Estimated by a model fitted to DFT

At the surrogate HSE06 level, W at a Zr site paired with an extra, interstitial Na atom in baddeleyite (ZrO2) shows a binding energy for E_F pinned at the host's own trapped hole's level of -0.11 eV. According to ML-predicted HSE06, substitutional Nb on the In site paired with Sr at a site normally held by Zn at nearest-neighbour distance in crystalline InGaZnO4, with Ga and Zn ordered in rows has a binding energy for E_F pinned at mid-gap of 0.15 eV. At the estimated HSE06 level, Al on the Zr sublattice as a nearest neighbour of a single Ta atom replacing Zr in HfZrO4 (Pc) (an ordered alloy) shows a binding energy (positive if they attract) (Al_Zr(-1) + Ta_Zr(+1) → Al_Zr–Ta_Zr(0)) of 0.33 eV. According to surrogate HSE06, an O interstitial beside substitutional Sb on the C sublattice in 4H-SiC has a binding energy (positive if they attract) (Fermi level at mid-gap) of 0.12 eV. At the estimated HSE06 level, the nearest-neighbour pair of F occupying one N site and a vacancy on the N sublattice in hexagonal BN shows a binding energy in the neutral charge state of 1.25 eV. At the ML-HSE06 level, an extra Ga atom between lattice sites with the Mg_Ga substitutional defect as its nearest neighbour in β-Ga2O3 (C2/m) shows a binding energy of the complex formed via Mg_Ga(-1) + Ga_i(+3) → Mg_Ga–Ga_i(+2) of 2 eV. At the surrogate HSE06 level, a B atom occupying a Ga site beside a B_Ga substitution in wurtzite GaN shows a binding energy (attraction positive) for B_Ga(0) + B_Ga(0) → B_Ga–B_Ga(0) of -0.05 eV. At the estimated HSE06 level, Be on Sn's site next to N on O's site in rutile SnO2 shows a fixed-charge binding energy for Be_Sn(+1) + N_O(0) → Be_Sn–N_O(+1) of 3.17 eV.